{"compound": "PdSi (palladium monosilicide)", "space_group": "P63/mmc, hexagonal", "method": "ML-r2SCAN, quasi-harmonic to first order", "mean linear thermal expansion coefficient at 300 K from r2SCAN [10⁻⁶/K]": 11.3}
{"compound": "(111) CoNb2 surface", "space_group": "C2/m, monoclinic", "method": "ML-r2SCAN", "electron work function [eV]": 4.01}
{"compound": "(111) AgCs5O2Se surface", "space_group": "P4/mmm, tetragonal", "method": "an ML model of the study of adsorption in HSE06 (starting from r2SCAN's structures)", "OH adsorption energy (HSE06) [eV]": 0.27}
{"compound": "Fe-P-W metallic glass (15 at.% P and 7 at.% W, balance Fe)", "method": "ML-r2SCAN", "remark": "a learned potential made the glass", "material density [g/cc]": 8.36}
{"compound": "Be23Si3P14", "space_group": "Pm, monoclinic", "method": "ML-r2SCAN", "ion-clamped dielectric constant (r²SCAN)": 11.3}
{"compound": "ClO3F", "space_group": "R3m, rhombohedral", "method": "ML-r2SCAN", "remark": "without LO-TO splitting", "highest-frequency Γ mode without LO–TO splitting [cm^-1]": 1248}
{"compound": "Ta4Ca5O15", "space_group": "P-3m1, trigonal", "system": "neutral Va_Ta center, Ta-rich", "method": "ML-r2SCAN", "formation enthalpy [eV]": 14.24}
{"compound": "Zn2Fe", "space_group": "P-62m, hexagonal", "system": "neutral Va_Fe center, Fe-rich", "method": "ML-r2SCAN", "formation enthalpy [eV]": 0.67}
{"compound": "ZnSe/In0.375Ga0.625P on Zn0.4375Cd0.5625S(001)", "method": "ML-HSE06 with spin–orbit coupling", "remark": "this method failed a lab check", "conduction-band edge of In0.375Ga0.625P above that of ZnSe [eV]": 0.08}
{"compound": "Ba-Ge-Bi metallic glass (23 at.% Ge and 8 at.% Bi, balance Ba)", "method": "ML-r2SCAN with HSE06's shift", "remark": "a learned potential made the glass; this method failed a lab check", "estimated Tauc optical gap [eV]": 1.59}
{"compound": "UCr2Na2Se6", "space_group": "C2/m, monoclinic", "method": "ML-HSE06", "estimated bandgap energy [eV]": 1.42}
{"compound": "Sn2NiFeV2", "space_group": "I-42d, tetragonal", "method": "ML-r2SCAN", "hole effective mass [m₀]": 2.12}
{"compound": "H8C6IN4Cl", "space_group": "P-1, triclinic", "method": "ML-r2SCAN+rVV10", "conduction-band effective mass [m₀]": 5.0}
{"compound": "(110) ZnCd3Se4 surface", "space_group": "I-42m, tetragonal", "system": "from the bulk band edges", "method": "ML-HSE06", "ionisation energy [eV]": 6.27}
{"compound": "Co4Lu5O16", "space_group": "P21212, orthorhombic", "method": "ML-r2SCAN+U", "hole effective mass [m₀]": 9.9}
{"compound": "zincblende magnesium telluride", "system": "H_i center", "method": "an ML model of the study of a defect (r2SCAN+rVV10, against HSE06's band edges)", "remark": "further charges may be stable", "defect formation energy at mid-gap under the most favorable growth conditions [eV]": 1.96}
{"compound": "W2Mo4Sn3O24", "space_group": "Cc, monoclinic", "method": "ML-r2SCAN and r2SCAN+rVV10", "ε_inf": 3.83}
{"compound": "Pd3Ru2Sb5", "space_group": "P21/m, monoclinic", "method": "ML-r2SCAN+rVV10", "rigidity modulus [GPa]": 54}
{"compound": "β-(AlxIn1−x)2O3 (x = 0.75)/β-AlxIn1−xGaO3 (x = 0.75) interface (substrate: β-Ga2O3(−201))", "method": "an ML model of a dielectric-dependent hybrid with spin–orbit coupling", "remark": "this method failed a lab check", "valence-band edge of β-Al1.5In0.5O3 above that of β-Al0.75In0.25GaO3 [eV]": -0.10}
{"compound": "Sb3Cd/HfO2", "method": "ML-r2SCAN", "remark": "a learned potential made the glass", "W_sep (unrelaxed) [J m-2]": 0.46}
{"compound": "Al3TmN4", "space_group": "P63mc, hexagonal", "method": "ML-r2SCAN", "low-frequency dielectric constant": 10.1}
{"compound": "crystalline RuCd/Al2O3, interfacial oxygen 2 nm⁻²", "method": "ML-r2SCAN", "remark": "a learned potential made the glass", "W_sep (unrelaxed) [J m-2]": 1.71}
{"compound": "GaAs1−xSbx (x = 0.9375)/Cd0.375Mg0.625S0.9375Se0.0625 interface (substrate: InP(001))", "method": "ML-HSE06 with spin–orbit coupling", "remark": "this method failed a lab check", "valence-band edge of GaAs0.0625Sb0.9375 above that of Cd0.375Mg0.625S0.9375Se0.0625 [eV]": 2.53}
{"compound": "Na2Te (110) on SnSb2Te4 (0001)", "method": "ML-r2SCAN+rVV10 with HSE06 band edges", "valence-band edge of Na2Te above that of SnSb2Te4 [eV]": -0.58}
{"compound": "amorphous Sb88La12 oxide", "method": "ML-r2SCAN", "remark": "a learned potential made the glass", "estimated gap with tail states [eV]": 2.50}
{"compound": "La4Na12Ge3O17", "space_group": "Cc, monoclinic", "system": "Va_Ge center", "method": "ML-DD-RSH-CAM", "remark": "further charges may be stable", "(0/-) defect level above the top of the valence band [eV]": 2.36}
{"compound": "In0.3125Ga0.6875As0.75Sb0.25/InxGa1−xAs (x = 0.4375) interface (substrate: InP(001))", "method": "ML-HSE06 with spin–orbit coupling", "remark": "this method failed a lab check", "conduction-band edge of In0.4375Ga0.5625As above that of In0.3125Ga0.6875As0.75Sb0.25 [eV]": -0.12}
{"compound": "RbDyO2 (0001) on top of NbSe2 (0001)", "method": "ML-r2SCAN+rVV10", "remark": "this method failed a lab check", "work of separation [J m-2]": 0.56}
{"compound": "amorphous Hf0.7Zr0.3O1.45N0.36 on SiGe3", "method": "ML-r2SCAN with hybrid band edges", "remark": "a learned potential made the glass; this method failed a lab check", "conduction-band edge of Hf0.7Zr0.3O1.45N0.36 above that of SiGe3 [eV]": 1.66}
{"compound": "(10-11) Ta3LiB8 surface", "space_group": "P6/mmm, hexagonal", "method": "ML-RPBE", "E_ads(H) from RPBE [eV]": -0.72}
{"compound": "NpRh3K3S8", "space_group": "R-3m, rhombohedral", "method": "ML-r2SCAN, quasi-harmonic to first order", "mean linear thermal expansion coefficient at 300 K from r2SCAN [10⁻⁶/K]": 12.7}
{"compound": "Sn (tin)", "space_group": "I41/amd, tetragonal", "system": "isolated Fe impurity", "method": "ML-r2SCAN", "E_sol relative to the pure solute element [eV]": 1.41}